Rough figures, taken from calculations and perturbed at random

At the approximate HSE06 level, the Ge_Al-Y_Al associate in α-Al2O3 shows a binding energy E_b for Ge_Al^{+1} + Y_Al^{0} ⇌ (Ge_Al-Y_Al)^{+1} (positive = bound) of 0.7 eV.